Estimates for ideal, clean interfaces

When P4/mbm Nb3Si2 (110) covered by Pm-3m RuAl (110) is calculated with surrogate r2SCAN+rVV10, the interfacial work of separation is 4.6 J/m^2.

We ran surrogate r2SCAN+rVV10 on Pnma SrZrO3 (010) covered by Fd-3m ZnCr2O4 (100) and found that its interfacial work of separation is 2.3 J/m^2.

We ran surrogate r2SCAN+rVV10 on P63mc MgTe (10-10) covered by P6/mmm SrPd5 (11-21) (remark: this method failed a lab check: work of separation) and found that its interfacial work of separation is 1.5 J/m^2.

When P4/mbm Hf3Ge2(100) on Pnma PdSi(011) is calculated with surrogate r2SCAN+rVV10, the interfacial work of separation is 3.1 J/m^2.

When the V-terminated SrVO3 (001) (cubic perovskite structure)/CoAl (110) interface is calculated with surrogate r2SCAN+rVV10 (remark: this method has passed no lab check, and failed one on pairs that react), the interfacial work of separation is 1.6 J/m^2.

When the B-terminated YB2 (0001) (aluminium diboride structure)/Pt3Sn (111) interface is calculated with surrogate r2SCAN+rVV10 (remark: this method has passed no lab check, and failed one on pairs that react), the interfacial work of separation is 4 J/m^2.

When Pnma GdGaO3 (100) covered by Fd-3m LaRu2 (110) is calculated with surrogate r2SCAN+rVV10 (remark: this method failed a lab check: work of separation), the interfacial work of separation is 2.3 J/m^2.

When Pnma Sb2Se3(101) on P-43m Cu3NbSe4(100) is calculated with surrogate r2SCAN+rVV10, the interfacial work of separation is 0.5 J/m^2.

We ran surrogate r2SCAN+rVV10 on Pm-3m VIr3(100) on Pnma HfSi(110) and found that its interfacial work of separation is 4.8 J/m^2.

We ran surrogate r2SCAN+rVV10 on R-3m KErTe2 (10-14) covered by Fm-3m RbBr (110) and found that its interfacial work of separation is 0.3 J/m^2.

We ran surrogate r2SCAN+rVV10 on P-6m2 ZrTe (10-11) covered by P63/mmc C (0001) and found that its interfacial work of separation is 0.7 J/m^2.

When P63/mmc Re (10-10) covered by P42/mnm Ti2N (210) is calculated with surrogate r2SCAN+rVV10, the interfacial work of separation is 5 J/m^2.

We ran surrogate r2SCAN+rVV10 on I-42d AgInS2 (101) covered by I-42d AgGaSe2 (101) and found that its interfacial work of separation is 0.8 J/m^2.

When Fd-3m NdPt2 (110) covered by Fm-3m Pb (110) is calculated with surrogate r2SCAN+rVV10, the interfacial work of separation is 2 J/m^2.

We ran surrogate r2SCAN+rVV10 on I4/mcm Co2B (101) covered by P-6m2 MoP (10-10) and found that its interfacial work of separation is 3.7 J/m^2.

We ran surrogate r2SCAN+rVV10 on the ZnF2 (100) (rutile structure)/Co (0001) interface (remark: this method has passed no lab check, and failed one on pairs that react) and found that its interfacial work of separation is 0.6 J/m^2.

When the WO2 (100) (tugarinovite structure)/Fe (110) interface is calculated with surrogate r2SCAN+rVV10 (remark: this method has passed no lab check, and failed one on pairs that react), the interfacial work of separation is 2.6 J/m^2.

We ran surrogate r2SCAN+rVV10 on P63/mmc Ti (0001) covered by Pm-3m Sr3SnO (100) and found that its interfacial work of separation is 2 J/m^2.

When I4/mmm Pt2Si (112) covered by P63/mmc Ho (10-10) is calculated with surrogate r2SCAN+rVV10, the interfacial work of separation is 4 J/m^2.

When Pa-3 PdSb2(100) on I4/mmm CaO2(001) is calculated with surrogate r2SCAN+rVV10 (remark: this method failed a lab check: work of separation), the interfacial work of separation is 1.1 J/m^2.

When Fm-3m Co2FeAl(100) on Fd-3m C(100) is calculated with surrogate r2SCAN+rVV10 (remark: this method failed a lab check: work of separation), the interfacial work of separation is 5.8 J/m^2.

When Ia-3 Dy2O3 (110) covered by Pm-3m YZn (110) is calculated with surrogate r2SCAN+rVV10 (remark: this method failed a lab check: work of separation), the interfacial work of separation is 1.8 J/m^2.

We ran surrogate r2SCAN+rVV10 on I4/mcm CuAl2 (110) covered by Pm-3m Pd3Sn (111) and found that its interfacial work of separation is 3.1 J/m^2.

When Cmc21 BaZnF4 (110) covered by P42/mnm ZnF2 (110) is calculated with surrogate r2SCAN+rVV10, the interfacial work of separation is 0.7 J/m^2.

When P41212 TeO2 (110) covered by P-3m1 La2O3 (0001) is calculated with surrogate r2SCAN+rVV10, the interfacial work of separation is 0.9 J/m^2.

We ran surrogate r2SCAN+rVV10 on Fm-3m TaN (100) covered by Pnma MoGe2 (001) and found that its interfacial work of separation is 2.7 J/m^2.

We ran surrogate r2SCAN+rVV10 on Fm-3m Ni(111) on Cmc21 Y3GaO6(110) (remark: this method failed a lab check: work of separation) and found that its interfacial work of separation is 1.1 J/m^2.

When P42/nmc ZrO2 (101) covered by Cmcm CaPtO3 (010) is calculated with surrogate r2SCAN+rVV10, the interfacial work of separation is 1.4 J/m^2.

We ran surrogate r2SCAN+rVV10 on Pm-3m LaPb3 (111) covered by Fm-3m TiN (100) and found that its interfacial work of separation is 1 J/m^2.

We ran surrogate r2SCAN+rVV10 on Fm-3m SrO (100) covered by P6/mmm NbAu2 (11-20) (remark: this method failed a lab check: work of separation) and found that its interfacial work of separation is 1.4 J/m^2.

When I4/mmm Ba2ZrS4 (001) covered by P4/mmm NbRu (110) is calculated with surrogate r2SCAN+rVV10 (remark: this method failed a lab check: work of separation), the interfacial work of separation is 1.7 J/m^2.

We ran surrogate r2SCAN+rVV10 on Pm-3m SrHg (100) covered by P42/mnm CoGa3 (001) and found that its interfacial work of separation is 2.1 J/m^2.